Estimated by a model fitted to DFT

a P213 CoSi(110)/P21/m PbTi3O7(100) junction was studied in surrogate r2SCAN+rVV10 (remark: this method failed a lab check: work of separation), where its work of separation equals 0.96 J/m2.
Within surrogate r2SCAN+rVV10, a Fm-3m TaC(100)/Im-3m W(111) junction is found to have a work of separation of 3.56 J/m2.
a P63/mmc Hf(10-10)/Pbam Y4C5(010) junction was studied in surrogate r2SCAN+rVV10, where its work of separation equals 3.68 J/m2.
a Pbcn Mo2C(111)/P21/m Zn3Mo2O9(101) junction was studied in surrogate r2SCAN+rVV10 (remark: this method failed a lab check: work of separation), where its work of separation equals 2 J/m2.
Within surrogate r2SCAN+rVV10, a P6/mmm TiB2(0001)/I-4 InPS4(100) junction (remark: this method failed a lab check: work of separation) is found to have a work of separation of 3.66 J/m2.
Within surrogate r2SCAN+rVV10, Pnma IrSi(101) on R-3m Ti5Al2C3(0001) is found to have a work of separation of 4.83 J/m2.
Au(001)/WC-terminated ζ-Fe2N-structured W2C(110) was studied in surrogate r2SCAN+rVV10 (remark: this method has passed no lab check, and failed one on pairs that react), where its work of separation equals 3.06 J/m2.
Fm-3m Cu(100) on P6/mmm AlB2(10-11) was studied in surrogate r2SCAN+rVV10, where its work of separation equals 2.91 J/m2.
Within surrogate r2SCAN+rVV10, a Pna21 CdP2(100)/C2221 Y3TaO7(010) junction is found to have a work of separation of 0.69 J/m2.
Within surrogate r2SCAN+rVV10, a Pm-3m ZrRh3(111)/Pm-3m TiRu(111) junction is found to have a work of separation of 4.27 J/m2.
Within surrogate r2SCAN+rVV10, a Fd-3m MgCu2(110)/Pm-3m Pd3Sn(111) junction is found to have a work of separation of 2.73 J/m2.
a P-421c Pd4S(100)/P3121 AlPO4(10-10) junction was studied in surrogate r2SCAN+rVV10 (remark: this method failed a lab check: work of separation), where its work of separation equals 0.98 J/m2.
RuAl(110)/antifluorite-structured Na2O(111) was studied in surrogate r2SCAN+rVV10 (remark: this method failed a lab check: a work of adhesion's change between two substrates), where its work of separation equals 0.59 J/m2.
Within surrogate r2SCAN+rVV10, a Pm-3m YAg(110)/F-43m InSb(110) junction (remark: this method failed a lab check: work of separation) is found to have a work of separation of 1.65 J/m2.
Within surrogate r2SCAN+rVV10, a Pm-3m ScPt3(111)/Pm-3m FeNi3(111) junction is found to have a work of separation of 3.88 J/m2.
Within surrogate r2SCAN+rVV10, a P63mc PbI2(0001)/Fm-3m NaCl(110) junction is found to have a work of separation of 0.21 J/m2.
Within surrogate r2SCAN+rVV10, a Fm-3m Cu(100)/P212121 BaSiO3(001) junction (remark: this method failed a lab check: work of separation) is found to have a work of separation of 0.69 J/m2.
an I4/mcm V5Si3(100)/Pm-3m LiTl(100) junction was studied in surrogate r2SCAN+rVV10, where its work of separation equals 2.63 J/m2.
Within surrogate r2SCAN+rVV10, a P42/mnm V8N(110)/I-4 ZnGa2Te4(100) junction (remark: this method failed a lab check: work of separation) is found to have a work of separation of 2.16 J/m2.
Within surrogate r2SCAN+rVV10, Fm-3m Ni(100) on I-42d CuPN2(110) (remark: this method failed a lab check: work of separation) is found to have a work of separation of 2.98 J/m2.
Within surrogate r2SCAN+rVV10, P63/mmc Ti3Al(0001) on P63/mmc Tc(0001) is found to have a work of separation of 5.08 J/m2.
Pb(111) on BeO(10−10) (wurtzite structure) was studied in surrogate r2SCAN+rVV10 (remark: this method failed a lab check: a work of adhesion's change between two substrates), where its work of separation equals 0.4 J/m2.
a Pm-3m CoGa(110)/F-43m NbFeSb(110) junction was studied in surrogate r2SCAN+rVV10 (remark: this method failed a lab check: work of separation), where its work of separation equals 3.77 J/m2.
C2/m TaTe2(20-1) on Fm-3m CaF2(111) was studied in surrogate r2SCAN+rVV10 (remark: this method failed a lab check: work of separation), where its work of separation equals 0.27 J/m2.
Fm-3m KI(100) on P21/m ZrS3(001) was studied in surrogate r2SCAN+rVV10, where its work of separation equals 0.25 J/m2.
a Pm-3m NiAl(110)/P-3m1 Mg3Nb6O11(10-10) junction was studied in surrogate r2SCAN+rVV10 (remark: this method failed a lab check: work of separation), where its work of separation equals 1.55 J/m2.
an I4/m Ta4N5(100)/P6222 NbGe2(10-11) junction was studied in surrogate r2SCAN+rVV10, where its work of separation equals 2.19 J/m2.
a P6/mmm YCu5(0001)/P63/mmc Ti(0001) junction was studied in surrogate r2SCAN+rVV10, where its work of separation equals 4.23 J/m2.
a P42/mnm FeF2(110)/Fm-3m MgO(100) junction was studied in surrogate r2SCAN+rVV10, where its work of separation equals 1.06 J/m2.
Within surrogate r2SCAN+rVV10, a Fm-3m Pd(110)/C2/m GaTe(20-1) junction (remark: this method failed a lab check: work of separation) is found to have a work of separation of 1.55 J/m2.
Within surrogate r2SCAN+rVV10, a P213 RuSi(110)/R-3m RbLaSe2(10-14) junction is found to have a work of separation of 0.88 J/m2.
Within surrogate r2SCAN+rVV10, a Pm-3m Cu3Au(111)/Pm-3n Cr3Si(111) junction is found to have a work of separation of 3.49 J/m2.